Formula & Space group & Case & Theory & Remark & Charge-state transition level (0/+1) referenced to the VBM [eV] \\
\hline
chalcopyrite CuBS2 & - & substitutional magnesium impurity at the copper site (Mg(Cu)) & ML-HSE06 & further charges may be stable & 2.71 \\
YMgAlTe4 & #74 & substitutional vanadium impurity at the magnesium site & ML-r2SCAN+rVV10 with HSE06 band edges & further charges may be stable & 0.38 \\
Ba3Sc4S9 & #166 & scandium-on-barium antisite (Sc(Ba)) & ML-r2SCAN with HSE06 band edges & further charges may be stable & 2.01 \\
Na3Ga7P8 & #20 & phosphorus-on-gallium antisite (P(Ga)) & ML-DD-RSH-CAM & further charges may be stable & 0.95 \\
CsSCN & #62 & substitutional iron impurity at the nitrogen site (Fe(N)) & ML-r2SCAN with HSE06 band edges & further charges may be stable & 1.60 \\
BaAg2MgV2O8 & #147 & substitutional lanthanum impurity at the barium site (La(Ba)) & ML-HSE06 & further charges may be stable & 3.25 \\
Sc2Se3 & Pnma & Br on Se's site & ML-HSE06 & further charges may be stable & 1.10 \\
SrCaGe & #62 & germanium vacancy (V(Ge)) & ML-DD-RSH-CAM & further charges may be stable & 0.83 \\
Al(SeH)Se & #29 & selenium self-interstitial (Se(i)) & ML-r2SCAN+rVV10 with HSE06 band edges & further charges may be stable & 0.66 \\
Ga4SnO7 & Pmn21 & In on Sn's site & ML-DD-RSH-CAM & further charges may be stable & 1.85 \\
BaPtO3 & #194 & substitutional neodymium impurity at the barium site (Nd(Ba)) & ML-r2SCAN with HSE06 band edges & further charges may be stable; 4f levels left out & 2.34 \\
TiSnWO7 & #166 & oxygen vacancy (V(O)) & ML-DD-RSH-CAM & further charges may be stable & 4.42 \\
Mg3Se2S & #9 & selenium-on-magnesium antisite (Se(Mg)) & ML-HSE06 & further charges may be stable & 1.06 \\
Be2C & #225 & substitutional aluminum impurity at the carbon site (Al(C)) & ML-HSE06 & further charges may be stable & 0.98 \\
Sr2V2O7 & #12 & substitutional yttrium impurity at the strontium site (Y(Sr)) & ML-HSE06 & further charges may be stable & 3.94 \\
Na4SiO4 & P42/n & interstitial O & ML-r2SCAN with HSE06 band edges & further charges may be stable & 0.78 \\